Estimates, from a fitted model

Columns: ML-estimated atomic volume [Å³]; ML-estimated melting point T_m [kelvin]; ML-estimated Debye temperature [K]; ML-estimated highest phonon frequency [cm⁻¹]
Sn2Mn2ClF7 16.4, 816, 254, 490
Sr4AlN3O 17.7, 1659, 349, 750
Ni3Cr6S10I 16.8, 1408, 339, 390
SrIr2Si2 17.5, 2162, 329, 410
Sr3Nb4CdO14 13.4, 1689, 433, 870
NdGa6 19.7, 946, 298, 260
CdSSe2O6 15.3, 792, 237, 1100
LiNi3P3O11 10.5, 1495, 606, 1200
BaGaH5 13.7, 720, 282, 1800
Dy2MoSe0.05O5.95 12.9, 1864, 382, 870
YbTiBiO5 13.0, 1792, 370, 800
Bi16F14Cu3O12 16.1, 975, 222, 560
TaBe12 (I4/mmm) 8.7, 2020, 846, 860
Os2Sc7 21, 1646, 287, 270
Mg8Cu5 (I-43m) 17.5, 885, 387, 310
As4Se5 27, 597, 167, 280
SnPH3C2O3 13.2, 562, 239, 3100
Ba9Cu7I2O15 (P6/mmm) 18.9, 1597, 274, 640
Sr3BaSb2O9 15.4, 2126, 384, 760
Hf7Sc3 23, 1968, 245, 170
Ba2Pd4As3 21, 1433, 227, 190
CsNdSe2 34, 1668, 199, 170
In2Ge2Te15Ti12N12 20, 1400, 252, 740
Si3WCu2 13.5, 1400, 458, 430
B10BrF2NaO18Sr4 11.8, 1430, 484, 1600
LiHo3Ge2H2O8 12.3, 1335, 364, 1500
Rb3Lu(SbO4)2 17.3, 1583, 291, 790
Rb2AgVTe4 36, 886, 123, 280
Ge2Pd3S8 22, 984, 200, 470
NaGaH8N2 10.7, 425, 320, 2800
Ce2GaAs2O 22, 1713, 264, 420
Ge0.01H4C2.99O2 9.2, 322, 296, 3300